bilayer AlS by ML-r2SCAN+rVV10 (remark: this method failed a lab check) → work of separation 0.225 J/m²
bilayer SnI2 by ML-r2SCAN+rVV10 (remark: this method failed a lab check) → work of separation 0.186 J/m²
bilayer AgSbP2Se6 by ML-r2SCAN+rVV10 (remark: this method failed a lab check) → work of separation 0.270 J/m²
two-layer PtGa2S4 by ML-r2SCAN+rVV10 (remark: this method failed a lab check) → work of separation 0.316 J/m²
two-layer NbRhV4 by ML-r2SCAN+rVV10 (remark: this method failed a lab check) → work of separation 0.409 J/m²
two-layer CaHBr by ML-r2SCAN+rVV10 (remark: this method failed a lab check) → work of separation 0.278 J/m²
ZnIn2Se4 bilayer (space group No. 186) by ML-r2SCAN+rVV10 (remark: this method failed a lab check) → work of separation 0.340 J/m²
two-layer Na2WSe4 by ML-r2SCAN+rVV10 (remark: this method failed a lab check) → work of separation 0.242 J/m²